monoclinic EuSrI4 (P2/m, no. 10)
functional: ML-r2SCAN+rVV10
effective mass of electrons: 0.7 m_e

monoclinic Ta8BiLu7O32 (C2, no. 5)
functional: ML-DFT-r2SCAN
effective mass of electrons: 5 m_e

orthorhombic Al2Sr3Sb4 (Pnma, no. 62)
functional: ML-r2SCAN+rVV10
effective mass of electrons: 0.6 m_e

orthorhombic Ga2Na2SiS6 (Fdd2, no. 43)
functional: ML-DFT-r2SCAN
effective mass of electrons: 0.5 m_e

cubic Sc2HgS4 (Fd-3m, no. 227)
functional: ML-r2SCAN+rVV10
effective mass of electrons: 0.19 m_e

Fe2InS4F (C2/m)
functional: ML-DFT-r2SCAN
effective mass of electrons: 3 m_e

rhombohedral ScCN2 (R-3m, no. 166)
functional: ML-r2SCAN, without spin-orbit coupling, over all directions
effective mass of electrons: 1.0 m_e

trigonal Tc2HgSrO8 (P-3m1, no. 164)
functional: ML-r2SCAN+rVV10
effective mass of electrons: 2.7 m_e

Cs3In2P3 (P21/m)
functional: ML-r2SCAN+rVV10
effective mass of electrons: 0.3 m_e

Cs7La4Ce2ThCuSe15 (P-1)
functional: ML-r2SCAN+rVV10
effective mass of electrons: 13 m_e

cubic ZnHgK2F6 (Fm-3m, no. 225)
functional: ML-DFT-r2SCAN
effective mass of electrons: 0.5 m_e

Mg2Be(CN2)3 (Pc)
functional: ML-r2SCAN+rVV10
effective mass of electrons: 1.3 m_e

Y4Al4O11 (P1)
functional: ML-DFT-r2SCAN
effective mass of electrons: 2.3 m_e

monoclinic NaN2H6Br (C2/c, no. 15)
functional: ML-r2SCAN+rVV10
effective mass of electrons: 0.4 m_e

monoclinic CeRb2I2Br4 (C2/m, no. 12)
functional: ML-r2SCAN+rVV10
effective mass of electrons: 43 m_e

monoclinic Ga5PbKO9 (P21/c, no. 14)
functional: ML-DFT-r2SCAN
effective mass of electrons: 0.9 m_e